Formula	Space group	Functional	Remark	Result
Fe2RhSc2Zr	F-43m	ML-DFT-r2SCAN	-	bulk modulus 112 GPa
a-P16.8Si13.7O69.5	-	ML-r2SCAN+rVV10	a learned potential made the glass	formation energy -2.5 eV/atom
crystalline Ta3HfN4 on top of a-HfO2	-	ML-DFT-r2SCAN	a learned potential made the glass; this method failed a lab check	effective work function 4.5 eV
a-Zr0.6Tb0.4O1.8 deposited on InGaAs2	-	ML-r2SCAN with hybrid band edges	a learned potential made the glass; this method failed a lab check; 4f levels left out	electron barrier 2.5 eV